A fitted model's guesses for materials that may not exist.

ML-r2SCAN predicts that K₃Ca₃AlP₄ (11-20) [#186] (from the bulk band edges) has an ionization potential of 2.24 eV.
ML-r2SCAN predicts that an amorphous SiO₂/HfO₂ gate stack with 75% Te–25% Dy oxide dipole layer (remark: a learned potential made the glass; this method failed a lab check; the HfO2 is largely crystalline) has a threshold shift of -0.692 V.